A fitted model's guesses for materials that may not exist

ML-r2SCAN and HSE06 predicts that LaAgMnSe3 (P21/m) has a frequency ω of the strongest infrared-active mode of 133 cm^-1.